These calculated values have been blurred a little, so none is exact

## diamond-cubic germanium (Fd-3m), N–Bi defect pair (NGe–BiGe)
approximate HSE06 results
pairing energy (> 0 is attractive) for neutral pair from neutral constituents: 2.14 eV

## 4H-silicon carbide, S–O defect pair (SC–OC)
approximate HSE06 results
pairing energy (> 0 is attractive) for neutral pair from neutral constituents: 0.76 eV

## monoclinic zirconium dioxide (P2₁/c), Nb–Ca defect pair (NbZr–CaZr)
approximate HSE06 results
remark: the host may rearrange around Ca_Zr(0)
pairing energy (> 0 is attractive) for neutral pair from neutral constituents: 2.69 eV

## IGZO (P2/m), vacancy–N defect pair (VZn–NO), atomically ordered alloy
approximate HSE06 results
remark: N_O–v_Zn(+3) can rearrange into a lower defect; the host may rearrange around N_O–v_Zn(+3); N_O–v_Zn can rearrange into a lower defect
pairing energy (> 0 is attractive) for Fermi energy at mid-gap: 3.02 eV

## cubic yttria (Ia-3), N–Ge defect pair (NO–GeY)
approximate HSE06 results
remark: some electrons of Ge_Y–N_O(-3) may be the host's own; some electrons of Ge_Y(-2) may be the host's own
pairing energy (> 0 is attractive) for (Ge_{Y}–N_{O})′′′ formed from Ge_{Y}′′ + N_{O}′: 0.13 eV

## zinc-blende InP (F-43m), C on P's site next to Sn on In's site
approximate HSE06 results
pairing energy (> 0 is attractive) for neutral pair from neutral constituents: 2.01 eV

## zinc-blende aluminum arsenide (F-43m), Te–Be defect pair (TeAs–BeAl)
approximate HSE06 results
pairing energy (> 0 is attractive) for Fermi energy at the valence band edge: 0.7 eV

## HfSiO4 (I41/amd), F on O's site next to interstitial H
approximate HSE06 results
remark: the host may rearrange around F_O–H_i(-2); the host may rearrange around F_O(-1)
pairing energy (> 0 is attractive) for (F_{O}–Hᵢ)′′ formed from F_{O}′ + Hᵢ′: -0.27 eV

## beta-Si3N4 (P63/m), vacancy of N next to a vacancy of Si
approximate HSE06 results
remark: v_Si(-4) may not be converged; v_Si can rearrange into a lower defect
pairing energy (> 0 is attractive) for Fermi energy at the conduction band edge: -0.72 eV

## α-SnO (P4/nmm), K on Sn's site next to N on O's site
approximate HSE06 results
pairing energy (> 0 is attractive) for neutral pair from neutral constituents: -0.97 eV

## wurtzite gallium(III) nitride, Fe–C defect pair (FeGa–CGa)
approximate HSE06 results
pairing energy (> 0 is attractive) for neutral pair from neutral constituents: 1.28 eV

## ordered Hf₀.₅Zr₀.₅O₂ (Pc), W–La defect pair (WHf–LaZr), atomically ordered alloy
approximate HSE06 results
pairing energy (> 0 is attractive) for (La_{Zr}–W_{Hf})′′ formed from La_{Zr}′ + W_{Hf}′: -0.01 eV

## beta-Ga2O3 (C2/m), Ge on Ga's site next to a vacancy of O
approximate HSE06 results
remark: Ge_Ga–v_O(+3) has rearranged away from the named sites
pairing energy (> 0 is attractive) for Fermi level at the host's own trapped hole's level: -0.23 eV

## calcium fluoride (Fm-3m), F–F defect pair (Fᵢ–Fᵢ)
approximate HSE06 results
remark: the host may rearrange around F_i(+1)
pairing energy (> 0 is attractive) for (Fᵢ–Fᵢ)• formed from Fᵢ× + Fᵢ•: 0.5 eV

## wurtzite aluminum nitride, Ti–O defect pair (TiAl–ON)
approximate HSE06 results
pairing energy (> 0 is attractive) for (O_{N}–Ti_{Al})• formed from O_{N}• + Ti_{Al}×: 0.2 eV

## monoclinic hafnia, O–Zr defect pair (Oᵢ–Zr_{Hf})
approximate HSE06 results
pairing energy (> 0 is attractive) for Fermi energy at the conduction band edge: 0.15 eV